Estimates, from a fitted model

Q: What is the ML-estimated fundamental gap of BaLiSb₃Se₆?
A: 1.22 eV.
Furthermore, As₂CeCs₂S₇ exhibits an ML-estimated band gap of 1.81 eV.
Ba₂As₁.₂₂Bi₀.₇₈Se₅ is characterized by an ML-estimated fundamental gap of 1.08 electron-volts.
The ML-estimated band-gap energy of monoclinic Cl₄Hg₂O₂S₃ [P2₁/c, monoclinic] lies near 3.21 eV.
# ML-estimated band gap of Si₀.₀₀₁Pb₀.₉₉₉Se: 0.50 eV
So the ML-estimated energy gap of Cs1.97Rb0.03IrCl6 is 1.28 eV.
ML-estimated band gap of V₁.₆P₀.₄Ca₄O₉ at 300 K: 3.6 eV
Fe₀.₄₉Ga₁.₅₁O₃ has an ML-estimated fundamental band gap of 2.7 eV.
Worth remembering: Mn0.97Cd0.03S has an ML-estimated band gap of 3.25 electron-volts.
Re: ML-estimated band gap of GeIn₂S
It's 0.47 electron-volts.
Regarding WSe₁.₃₅Te₀.₆₅, its ML-estimated band gap is 1.44 eV.
As₂BiO₈Pr exhibits an ML-estimated bandgap of 3.64 eV.
AlCuHgTe₃ exhibits an ML-estimated band gap of 1.14 eV.
Worth remembering: BaAu₀.₀₆Li₁.₉₄SnS₄ has an ML-estimated band-gap energy of 2.42 electron-volts.
Sample: ZnIn₂Se₂.₆₃Te₁.₃₇. Known ML-estimated band gap: 1.7 eV.
Lab notebook, p. 12: RbHf2P3S12 (R-3c), ML-estimated fundamental band gap = 2.39 electron-volts